Surrogate-model predictions for materials that may not exist

| Crystal | Method | Remark | Form. energy [eV atom⁻¹] |
|---|---|---|---|
| amorphous Si39Al32Sc21La8 oxynitride with 5% N | ML-r2SCAN | a learned potential made the glass | -3.1 |